Estimated by a model fitted to DFT

[ML-r2SCAN+rVV10] cubic platinum (111)/orthorhombic platinum tetrafluoride (010) (remark: this method failed a lab check: work of separation): work of separation per unit area = 1.2 J/m2
[ML-r2SCAN+rVV10] cubic cobalt (100)/tetragonal barium hydride chloride (001) (remark: this method failed a lab check: work of separation): work of separation per unit area = 0.44 J/m2
[ML-r2SCAN+rVV10] K(110) on Al-ended Ti3AlC2(0001) (312 MAX structure) (remark: this method has passed no lab check, and failed one on pairs that react): interface separation energy = 0.85 J/m2
[ML-r2SCAN+rVV10] hexagonal praseodymium (0001)/hexagonal titanium (0001): work of separation per unit area = 2.74 J/m2
[ML-r2SCAN+rVV10] hexagonal nickel antimonide (10-10)/cubic platinum (100): work of separation per unit area = 2.85 J/m2
[ML-r2SCAN+rVV10] hexagonal lutetium (10-11)/tetragonal calcium chromate (100) (remark: this method failed a lab check: work of separation): work of separation per unit area = 3.84 J/m2
[ML-r2SCAN+rVV10] cubic cobalt (111)/tetragonal TaRu (110): work of separation per unit area = 4.96 J/m2
[ML-r2SCAN+rVV10] cubic vanadium dihydride (111)/trigonal magnesium bromide (0001) (remark: this method failed a lab check: work of separation): work of separation per unit area = 0.2 J/m2